Predictions of a model fitted to DFT for possibly hypothetical materials (not calculations)

With ML-r2SCAN, we obtain for Al9As3Si (space group P63/mmc) a bulk modulus K of 80 GPa.
With ML-r²SCAN+rVV10, we obtain for Br2Cl3ILa2 (space group Pnma) an electron band mass of 23.4 m0.
Calculations on the (20-1) surface of Cr3Se3S (space group Cm) with an ML model of the study of adsorption in HSE06 (starting from r²SCAN's structures) yield an E_ad of H using HSE06 of 0.44 eV.
With ML-HSE06, we obtain for AlBiO6Sr3(010) (space group P21/c) (from the bulk band edges) an E_vac − E_VBM of 3.69 eV.
Calculations on amorphous Zn40Ag33Sn27 oxide with ML-r²SCAN+rVV10 (remark: a learned potential made the glass) yield a density (d) of 6.68 g/cm³.
With ML-r2SCAN, we obtain for CaAuIn6 (space group P4/mmm) a G of 12.6 GPa.
With ML-HSE06, we obtain for VCu4Se2S2 (space group P21212) an estimated electronic band gap of 1.00 eV.
Calculations on In3LaN4(010) (space group Pmn21) with ML-r²SCAN+rVV10 yield an E_vac − E_VBM of 4.54 eV.